Learned estimates of DFT results for known or invented materials (not simulated directly)

Task: estimate the ML-r²SCAN+rVV10 with HSE06 band edges result for single-layer HfSe$_2$/Ir(100) (remark: this method failed a lab check).
Answer: Schottky barrier to the conduction band 0.5 eV

Q: What does ML-r²SCAN+rVV10 with HSE06 band edges give for single-layer ZrSe$_2$/1T-TaSe$_2$ (remark: this method failed a lab check)?
A: The Schottky barrier to the conduction band is 0.3 eV.

Q: What does ML-r²SCAN+rVV10 with HSE06 band edges give for single-layer PtSe$_2$/V(110) (remark: this method failed a lab check)?
A: The Schottky barrier to the conduction band is 1.5 eV.

Q: What does ML-r²SCAN+rVV10 with HSE06 band edges give for single-layer Bi$_2$Te$_3$/CoSi$_2$(110) (remark: this method failed a lab check)?
A: The Schottky barrier to the conduction band is -0.6 eV.

Q: What does ML-r²SCAN+rVV10 with HSE06 band edges give for monolayer WS2 on ZrSiS (remark: this method failed a lab check)?
A: The Schottky barrier to the conduction band is 1.1 eV.

Task: estimate the ML-r²SCAN+rVV10 with HSE06 band edges result for single-layer MoSe$_2$/VSe$_2$ (remark: this method failed a lab check).
Answer: Schottky barrier to the conduction band 1.3 eV

Q: What does ML-r²SCAN+rVV10 with HSE06 band edges give for monolayer HfS2 on Cu(100) (remark: this method failed a lab check)?
A: The Schottky barrier to the conduction band is 0.3 eV.

Task: estimate the ML-r²SCAN+rVV10 with HSE06 band edges result for single-layer MoS$_2$/VS$_2$ (remark: this method failed a lab check).
Answer: Schottky barrier to the conduction band 1.3 eV

Task: estimate the ML-r²SCAN+rVV10 with HSE06 band edges result for single-layer SnSe$_2$/MoSi$_2$(110) (remark: this method failed a lab check).
Answer: Schottky barrier to the conduction band 0.1 eV

Q: What does ML-r²SCAN+rVV10 with HSE06 band edges give for single-layer α-In$_2$Se$_3$ (tetrahedral In down)/Ni(111) (remark: this method failed a lab check)?
A: The Schottky barrier to the conduction band is 0.3 eV.

Task: estimate the ML-r²SCAN+rVV10 with HSE06 band edges result for single-layer MoSSe (Se side down)/HfSiS (remark: this method failed a lab check).
Answer: Schottky barrier to the conduction band 1.2 eV

Q: What does ML-r²SCAN+rVV10 with HSE06 band edges give for monolayer HfS2 on ZrSiSe (remark: this method failed a lab check)?
A: The Schottky barrier to the conduction band is 0.3 eV.

Q: What does ML-r²SCAN+rVV10 with HSE06 band edges give for single-layer MoS$_2$/As(0001) (remark: this method failed a lab check)?
A: The Schottky barrier to the conduction band is 0.3 eV.

Q: What does ML-r²SCAN+rVV10 with HSE06 band edges give for single-layer ZrSe$_2$/Cu$_3$Au(111) (remark: this method failed a lab check)?
A: The Schottky barrier to the conduction band is 0.2 eV.

Task: estimate the ML-r²SCAN+rVV10 with HSE06 band edges result for single-layer phosphorene/WSi$_2$(110) (remark: this method failed a lab check).
Answer: Schottky barrier to the conduction band 0.5 eV

Task: estimate the ML-r²SCAN+rVV10 with HSE06 band edges result for monolayer WSSe (Se side down) on CoSi2(111) (remark: this method failed a lab check).
Answer: Schottky barrier to the conduction band 1.7 eV

Q: What does ML-r²SCAN+rVV10 with HSE06 band edges give for single-layer arsenene/Nb(110) (remark: this method failed a lab check)?
A: The Schottky barrier to the conduction band is 0.9 eV.

Task: estimate the ML-r²SCAN+rVV10 with HSE06 band edges result for single-layer SnS$_2$/VSe$_2$ (remark: this method failed a lab check).
Answer: Schottky barrier to the conduction band 0.3 eV

Q: What does ML-r²SCAN+rVV10 with HSE06 band edges give for single-layer MoSe$_2$/Cu(111) (remark: this method failed a lab check)?
A: The Schottky barrier to the conduction band is 0.6 eV.

Task: estimate the ML-r²SCAN+rVV10 with HSE06 band edges result for single-layer WSSe (Se side down)/Al(110) (remark: this method failed a lab check).
Answer: Schottky barrier to the conduction band 0.7 eV

Q: What does ML-r²SCAN+rVV10 with HSE06 band edges give for monolayer ZrNCl on Ru(0001) (remark: this method failed a lab check)?
A: The Schottky barrier to the conduction band is 0.1 eV.

Q: What does ML-r²SCAN+rVV10 with HSE06 band edges give for single-layer GaS/Y(0001) (remark: this method failed a lab check)?
A: The Schottky barrier to the conduction band is 1.6 eV.

Q: What does ML-r²SCAN+rVV10 with HSE06 band edges give for single-layer PtS$_2$/Sn(101) (remark: this method failed a lab check)?
A: The Schottky barrier to the conduction band is 0.8 eV.

Q: What does ML-r²SCAN+rVV10 with HSE06 band edges give for monolayer InSe on Sc(10-10) (remark: this method failed a lab check)?
A: The Schottky barrier to the conduction band is 0.9 eV.